Surrogate-model predictions

Q: What does ML-r2SCAN+rVV10 with HSE06 band edges give for SrWO4(001) (I4_1/a) on a Ba3As14(010) (P2_1/c) substrate?
A: The valence band discontinuity ΔE_v (positive if higher in SrWO4) is -3.27 eV.

Q: What does ML-r2SCAN+rVV10 with HSE06 band edges give for Ga2O3(0001) (R-3c) on a Li3As(0001) (P6_3/mmc) substrate?
A: The valence band discontinuity ΔE_v (positive if higher in Ga2O3) is -3.47 eV.